Predictions of a model fitted to DFT

With ML-HSE, we obtain for strontium orthogermanate (Sr2GeO4) (space group #55) an estimated energy band gap of 3.85 eV.
Calculations on Cd2LiMnO9RuSe (space group #146) with ML-HSE yield an estimated energy band gap of 1.45 eV.
Calculations on Be10O7P2 (space group R3m) with ML-DD-RSH-CAM yield an estimated energy band gap of 4.11 eV.
With ML-G0W0 with spin-orbit coupling, we obtain for lithium selenate (Li2SeO4) (space group #60) an estimated energy band gap of 7.59 eV.
With ML-HSE, we obtain for Sr2MnReO6 (space group P21/c) an estimated energy band gap of 1.00 eV.
With ML-HSE, we obtain for LiSb5Te2 (space group #166) an estimated energy band gap of 0.00 eV.
With ML-DD-RSH-CAM with spin-orbit coupling, we obtain for CdH6O22Ti6Zr3 (space group #25) an estimated energy band gap of 5.53 eV.
Calculations on okayamalite (B2Ca2O7Si) with ML-HSE yield an estimated energy band gap of 7.68 eV.
Calculations on Eu6Ho3Mo2O24Sb3 (space group #2) with ML-HSE (remark: 4f levels left out) yield an estimated energy band gap of 0.53 eV.
With ML-HSE, we obtain for RbTlHg2S4 (space group I222) an estimated energy band gap of 2.37 eV.
With ML-HSE, we obtain for Ca2H3N9SrTh6 (space group #156) an estimated energy band gap of 2.26 eV.
Calculations on AlAsGe2 (space group #122) with ML-HSE yield an estimated energy band gap of 1.07 eV.
With ML-HSE, we obtain for CdNi3O4 (space group #31) an estimated energy band gap of 1.95 eV.
Calculations on Cu7La8O19 (space group #198) with ML-HSE yield an estimated energy band gap of 2.85 eV.
With ML-HSE, we obtain for MoNCl3 (space group P-1) an estimated energy band gap of 2.79 eV.
Calculations on AgGe2P3 (space group #44) with ML-HSE yield an estimated energy band gap of 0.00 eV.
With ML-HSE, we obtain for Bi2CaF12 (space group #2) an estimated energy band gap of 5.01 eV.
With ML-HSE, we obtain for As5Rb6Te10Zn (space group #2) an estimated energy band gap of 1.27 eV.
Calculations on Mn3O48Ta16Zr (space group #15) with ML-HSE yield an estimated energy band gap of 3.00 eV.
With ML-HSE, we obtain for AsK2Se6Ti2 (space group #12) an estimated energy band gap of 0.90 eV.
With ML-HSE, we obtain for Na2O6OsRb2 (space group #12) an estimated energy band gap of 2.59 eV.
Calculations on BaMnPF (space group P4/nmm) with ML-HSE yield an estimated energy band gap of 1.86 eV.
Calculations on S6Sb3Sc (space group #31) with ML-HSE yield an estimated energy band gap of 1.78 eV.
Calculations on Na2LiAuSe2 (space group Ibam) with ML-HSE yield an estimated energy band gap of 2.51 eV.
Calculations on AgRb2Sb (space group #63) with ML-HSE yield an estimated energy band gap of 1.76 eV.
Calculations on MnTi(BO3)2 (space group R-3) with ML-HSE yield an estimated energy band gap of 3.26 eV.
With ML-HSE, we obtain for Ti16H13N3O2 (space group P-1) an estimated energy band gap of 0.00 eV.
With ML-HSE, we obtain for Ac2Ge2O7 (space group #14) an estimated energy band gap of 5.37 eV.
Calculations on Na2CaMgF6 (space group P21/c) with ML-HSE yield an estimated energy band gap of 9.32 eV.
With ML-HSE, we obtain for O16Pb2Zr7 (space group #148) an estimated energy band gap of 4.34 eV.
With ML-HSE, we obtain for Rb2SrMnTl2I8 (space group Fmmm) an estimated energy band gap of 3.57 eV.
Calculations on Ga4C4SbH12F13 (space group #160) with ML-GW (G0W0 from HSE06) yield an estimated energy band gap of 7.11 eV.